Values estimated by a neural network for real and hypothetical materials (not simulated directly)

## Pb3La4O9 (space group R3, no. 146)
ML-r²SCAN results
ε_s: 25

## AlAs0.0625Sb0.9375/In0.5Ga0.5As0.875P0.125 on AlSb(110)
ML-HSE06+SOC results
remark: this method failed a lab check
conduction band lineup (In0.5Ga0.5As0.875P0.125 measured from AlAs0.0625Sb0.9375): -1.5 eV

## Sr4Mg5Cu3Pd3Pt2 (space group Pmm2), Mg and Sr on each other's sites, charge: 0
ML-r²SCAN results
formation energy of a pair of neighbouring anti-site defects: 0.9 eV

## ZrSb (space group P63/mmc, no. 194), (10-10)-oriented surface
ML-RPBE results
E_ads(O) from RPBE: -2.2 eV

## Zn8MnSi7 (space group P-1, no. 2), (1-11)-oriented surface
an ML model of the study of adsorption in HSE06 (starting from r2SCAN's structures) results
HSE06 ΔE_ads(H): -0.3 eV

## orthorhombic Bi2Al4O9(010) on a cubic Nb3Sn(100) substrate
ML-r2SCAN+rVV10 results
remark: this method failed a lab check
ideal work of separation (W_sep): 2.6 J m-2

## amorphous AlSiTaON (18.8 at.% Al, 18.4 at.% Si, 2 at.% Ta, 42.6 at.% O and 18.2 at.% N)
ML-r²SCAN results
remark: a learned potential made the glass
energy of formation per atom: -2.4 eV atom⁻¹

## amorphous Y-Sc-Ga-O (cation ratio Y:Sc:Ga = 41:34:25)
ML-HSE results
remark: a learned potential made the glass
estimated band gap including tail states: 4.9 eV